BiCaFeO6 in Pban was studied in ML-r2SCAN and HSE06, where its static dielectric constant equals 14.2.

SrBaNiWO6 in Pc was studied in ML-r2SCAN+U and HSE06, where its static dielectric constant equals 19.9.

Within ML-DFT-r2SCAN, H2Lu3NaO6 in P-42m is found to have a static dielectric constant of 14.0.

manganese(II) metaphosphate in C2/c was studied in ML-r2SCAN+U and HSE06, where its static dielectric constant equals 6.25.

Ba2TmVO6 in P21/c was studied in ML-r2SCAN and HSE06, where its static dielectric constant equals 64.1.

Within ML-DFT-r2SCAN, F6Li5Na in P31m is found to have a static dielectric constant of 5.94.

Within ML-DFT-r2SCAN, NaBaPdH3 in P63/mmc is found to have a static dielectric constant of 14.5.

Within ML-DFT-r2SCAN, LaYMgO4 in P4122 is found to have a static dielectric constant of 15.4.

AtFeO14Sb4Sc3 in I41/a was studied in ML-DFT-r2SCAN, where its static dielectric constant equals 27.2.

Within ML-r2SCAN and r2SCAN+rVV10, Al4BiLiTe8 in C2 is found to have a static dielectric constant of 12.7.

Within ML-r2SCAN+U, Co4Cu3LaO12 in Im-3 is found to have a static dielectric constant of 14.4.

Within ML-DFT-r2SCAN, CuO2Rh in P63/mmc is found to have a static dielectric constant of 11.0.

Within ML-r2SCAN+U, with HSE06's ε∞, LaCr3(ScO3)4 in R32 is found to have a static dielectric constant of 21.6.

TaVO5 in Pnma was studied in ML-DFT-HSE06, where its static dielectric constant equals 26.6.

F5HfO4SeY in C2/c was studied in ML-DFT-r2SCAN, where its static dielectric constant equals 8.6.

Within ML-DFT-r2SCAN, CsDyO12P4 in C2/c is found to have a static dielectric constant of 6.48.

NbSnMoO6 in P-6 was studied in ML-DFT-r2SCAN, where its static dielectric constant equals 27.9.

Br6Ge2IRb3Sc in P-1 was studied in ML-DFT-r2SCAN, where its static dielectric constant equals 11.7.

RbTlEr4N2W4O24 in C2 was studied in ML-PBE0, where its static dielectric constant equals 11.5.

Within ML-r2SCAN+U and HSE06, CaCoF5 in C2/m is found to have a static dielectric constant of 6.8.

YMnO2(BO3) in P-1 was studied in ML-r2SCAN+U and HSE06, where its static dielectric constant equals 14.1.

Within ML-r2SCAN+U and HSE06, Sm2Tc2O7 in I41/a is found to have a static dielectric constant of 21.7.

Ba3CdF16Mg4 in Cm was studied in ML-DFT-r2SCAN, where its static dielectric constant equals 11.6.

Within ML-r2SCAN and r2SCAN+rVV10, Sb4Se13V2Zn4 in R3m is found to have a static dielectric constant of 28.2.

MnO5Se2 in C2/c was studied in ML-r2SCAN+U and HSE06, where its static dielectric constant equals 9.3.

MgVSiO4 in Pnma was studied in ML-r2SCAN+U, with HSE06's ε∞, where its static dielectric constant equals 6.7.

Within ML-r2SCAN and r2SCAN+rVV10, AlBiS3 in Pnma is found to have a static dielectric constant of 24.9.

Within ML-r2SCAN and r2SCAN+rVV10, BeMg3S4 in R3m is found to have a static dielectric constant of 6.9.

Li3O14V5 in P31m was studied in ML-DFT-r2SCAN, where its static dielectric constant equals 27.5.

Ga2GeO7Si in P-4m2 was studied in ML-r2SCAN and HSE06, where its static dielectric constant equals 9.9.

Within ML-DFT-r2SCAN, Lu2O5Sr2 in P2/c is found to have a static dielectric constant of 13.4.

Within ML-r2SCAN and r2SCAN+rVV10, Ac3CuSiSe7 in P63 is found to have a static dielectric constant of 14.2.